a-SiO₂/RaO_x/a-HfO₂ (3.6×10¹⁴ Ra atoms/cm² in the interlayer) / ML-r2SCAN meta-GGA (remark: a learned potential made the glass; this method failed a lab check; the HfO2 is largely crystalline) / V_th shift -1.120 V
interface between InHf and amorphous Al₂O₃ / ML-r2SCAN meta-GGA (remark: a learned potential made the glass) / unrelaxed work of adhesion 1.05 J/m^2
LaScCdIn4Ag7 (C2/m) / ML-r2SCAN meta-GGA / predicted electronic band gap 0.00 eV
interface between crystalline Cd and amorphous Al₂O₃ / ML-r2SCAN meta-GGA (remark: a learned potential made the glass) / unrelaxed work of adhesion 0.43 J/m^2
orthorhombic Co₆Ge₃Sb (Amm2, #38), (100) surface / ML-RPBE / DFT-RPBE adsorption energy E_ads of S -1.30 eV
RbUO2(BrO3)3 (R-3c), Rb and U on each other's sites, charge: 0 / ML-r2SCAN meta-GGA / E_f (close antisite pair) 6.32 eV
monoclinic BiCsO (C2/m, #12) / ML-r2SCAN meta-GGA / high-frequency dielectric constant ε_∞ (r2SCAN) 5.26
orthorhombic AlZn₃Ba₃ (Cmcm, #63) / ML-r2SCAN meta-GGA / predicted electronic band gap 0.00 eV
trigonal In₂Mg₂O₅ (P3̄m1, #164), (101̄0) surface / ML-r2SCAN+rVV10 / ionization potential (IP) 6.01 eV
PdSi/H-terminated diamond(111) / ML-r2SCAN with HSE06 band edges (remark: this method failed a lab check) / n-type SBH 4.73 eV
double-layer YOBr / ML-r2SCAN+rVV10 (remark: this method failed a lab check) / reversible work of separation per unit interface area 0.242 J/m^2
1L-PdS₂ on a ZrSiTe electrode / ML-r2SCAN+rVV10 with HSE06 band edges (remark: this method failed a lab check) / n-type SBH 0.93 eV